Machine-learning estimates, not calculations

{"formula": "α-Al2O3", "case": "P-on-O substitution immediately neighbouring a single Ca atom replacing Al", "xc": "ML-predicted HSE06", "remark": "shallow levels aren't counted", "transition level for +2/0 relative to the VBM [eV]": 2.73}
{"formula": "4H-SiC", "sg": "P63mc", "case": "Ge occupying one C site paired with one O atom in an interstitial position at nearest-neighbour distance", "xc": "estimated HSE06", "remark": "shallow levels aren't counted", "transition level for +1/0 relative to the VBM [eV]": 0.78}